# Approximate values from a learned model

[ML-r²SCAN] Mg2Ca2Sb2O (I4/mmm, no. 139): elastic stiffness C12 = 46 GPa
[ML-r²SCAN] RuBaF6 (C2, no. 5): conduction-band density-of-states effective mass = 23 m0
[ML-r²SCAN] Ti5C4 (R-3m, no. 166): L* value = 75
[ML-r²SCAN+rVV10] amorphous Si74Zn26 oxide (remark: a learned potential made the glass): average cation CN = 3.9
[ML-r²SCAN+rVV10 with HSE06 band edges] AlF3 (01-12) [R-3c]/InI (010) [Cmcm] junction: CBO (AlF3 relative to InI) = 0.8 eV
[ML-r²SCAN] CaLaPO (P4/nmm, no. 129), absolute temperature 300 K: 50% quantile of the κ_L-weighted phonon frequency distribution = 65 cm^-1
[ML-r²SCAN] SeSn2 (Pnnm, no. 58): unscreened Drude plasma energy = 3.4 eV
[ML-r²SCAN] Eu4CrMo4As7 (R-3): maximum local moment m_max = 7 μB
[ML-r²SCAN+rVV10] SnSr2Te2S2 (P2_1/m, no. 11): band gap pressure coefficient = -91 meV/GPa
[ML-r²SCAN] IrVTa2 (P4/mmm, no. 123): minimum plasma frequency = 4.1 eV
[ML-r²SCAN+rVV10 shifted to the HSE06 gap] K2Fr3Br5 (C2/m, no. 12): optical absorption edge at 10 μm⁻¹ (direct transitions only) = 6.0 eV
[ML-r²SCAN+SOC] Sn5HfNa2Rb2O14 (P2_1, no. 4): electronic band gap at the r2SCAN+SOC level = 2.9 eV